A fitted model's guesses for known or invented materials (not simulated directly)

ML-r2SCAN+rVV10 predicts that I3 Rh1(001) surface in C2/m, no. 12 has an ionization potential of 5.8 eV.
ML-r2SCAN+rVV10 with HSE06 band edges gives Fm-3m PaN(111) on Fm-3m KCl(100) (remark: this method failed a lab check) a φ<sub>Bn</sub> of 0.9 eV.
ML-HSE06 gives the Hg<sub>Y</sub> defect in Hg2 In3 P8 Sc1 Se8 Y8 in P-1, no. 2 (remark: further charges may be stable) a (0/-1) CTL above the VBM of 0.1 eV.
ML-r2SCAN gives O3 Sn1 Ti1 in I4/m, no. 87 a predicted E<sub>g</sub> of 1.7 eV.
ML-r2SCAN gives Li2MnS3 in Cc (at 300 K) a lattice thermal conductivity without isotope scattering of 5 W/m-K.
ML-r2SCAN predicts that Be4 Cu3 O12 Sr4 Zn1 in Pm, no. 6 (at 300 K) has a lattice thermal conductivity without isotope scattering of 2.8 W/m-K.
ML-PBEsol+U predicts that Cd2V2O7 in P-3m1 has a total (electronic + ionic) dielectric constant of 11.
ML-HSE06 with spin–orbit coupling predicts that In<sub>0.5</sub>Al<sub>0.5</sub>As<sub>0.875</sub>P<sub>0.125</sub>/Al<sub>0.5625</sub>Ga<sub>0.4375</sub>As<sub>0.25</sub>Sb<sub>0.75</sub>, coherently strained to (001)-oriented InP (remark: this method failed a lab check) has a valence band discontinuity ΔE<sub>v</sub> (positive if higher in the first layer) of -0.8 eV.
ML-r2SCAN, quasi-harmonic to first order gives C1 Nb3 Sn1 in Cmcm, no. 63 a r²SCAN orientation-averaged coefficient of linear thermal expansion at room temperature of 7 10⁻⁶/K.
ML-r2SCAN+rVV10 predicts that a-Ge-Te-Si-Se (34 at.% Te, 17 at.% Si and 5 at.% Se, balance Ge) (remark: a learned potential made the glass) has a dens. of 4.9 g/cc.
ML-PBE0 predicts that Ba1 Ca2 O3 in P-3m1, no. 164 has an ε<sub>inf</sub> of 3.5.
ML-r2SCAN predicts that SrRhPdSi2 in I-4m2 has an E<sub>f</sub> of -0.8 eV atom⁻¹.
ML-r2SCAN gives C6H10Cu4I4N8S2 in P-1 (at 300 K) a lattice thermal conductivity without isotope scattering of 0.9 W/m-K.
ML-r2SCAN+rVV10 with HSE06 band edges predicts that rock-salt KI(100)/tetragonal Bi<sub>2</sub>O<sub>2</sub>Te(101) has a valence band discontinuity ΔE<sub>v</sub> (positive if higher in the film) of -1.7 eV.
ML-r2SCAN+rVV10 predicts that GaTe monolayer in contact with Pd(100) has a work per unit area to rigidly separate the interface of 1.6 J m⁻².
ML-HSE06 with spin–orbit coupling gives InAs/In<sub>0.9375</sub>Al<sub>0.0625</sub>As<sub>0.75</sub>P<sub>0.25</sub>, coherently strained to (001)-oriented InP (remark: this method failed a lab check) a valence band discontinuity ΔE<sub>v</sub> (positive if higher in the first layer) of 0.2 eV.